# Approximate values from a learned model for materials that may not exist

Q: What does ML-r²SCAN give for a dilute Al solute in Co (space group Fm-3m)?
A: The heat of solution from its element is -0.96 eV.